{"compound": "YBi₃Te₆", "space_group": "P2₁/m", "system": "Y vacancy (V_Y), under the most favorable growth conditions for the defect", "method": "ML-r²SCAN+rVV10 with HSE06 band edges", "remark": "further charges may be stable", "formation energy ΔE_f with the Fermi level at the center of the bandgap [eV]": 0.64}
{"compound": "Nb₂AlC/GaAs(110)", "method": "ML-r²SCAN with HSE06 band edges", "remark": "this method failed a lab check", "φ_Bn [eV]": 0.34}